Task: estimate the ML-r²SCAN, over all directions result for Mg2 O4 S2 in P2/c, No. 13.
Answer: me* 0.95 mₑ

Q: What does ML-DFT (r2SCAN) give for Ag2 Cr2 Mg1 O8 in I4/m, No. 87?
A: The me* is 3.0 mₑ.